# Properties predicted by machine learning for real and hypothetical materials (not first-principles results)

[ML-r²SCAN+rVV10] KGdS2 in R-3m, no. 166, at 300 K: median phonon lifetime (heat-carrying modes) = 11.4 ps
[ML-r2SCAN meta-GGA] Y3Mg3GaSnSb in Cm, no. 8: ρ0 × λ = 30.2 ×10⁻¹⁶ Ω m²